## BaZnAl<sub>2</sub>S<sub>5</sub> (No. 4)
ML-r2SCAN+rVV10 results
average phonon frequency ⟨ω⟩: 236 cm-1